Rough figures, taken from calculations and perturbed at random.

For a system consisting of migration of the Ag_Nb–Vac_Nb pair in bcc Nb (Im-3m), the approximate r²SCAN activation energy for diffusion is 2.9 eV.
What does approximate r²SCAN give for the Eb(sol–vac) (attraction positive) of migration of the Ta_W–Vac_W pair in bcc W (Im-3m)? about 0.0 eV.
For HfNBr on PtSe2 (remark: this method failed a lab check: barrier for holes), the approximate r2SCAN+rVV10 with HSE06 band edges valence-band offset (PtSe2 minus HfNBr) is 1.0 eV.
Evaluating the electron barrier height shift for sample 3 of the Si/amorphous Ni0.50Si0.50 junction with Si replaced by Ga at site 10 of the film (neighbour shell of 7 Ni and 2 Si) with approximate HSE06+SOC gives 0.3 eV.
Note on a substitutional C impurity (Ge or Si site) at the Ge-on-Si(110) interface (at a coverage of 1.59 × 10¹⁴ atoms cm⁻²): energy on the substitutional site in the fifth atomic layer of Si relative to the main interface site with approximate r²SCAN is about 0.1 eV.
In the approximate HSE description of F on O's site next to a vacancy of O in MgO (Fm-3m), the (2+/3+) triple donor level above the valence band is about 2.36 eV.
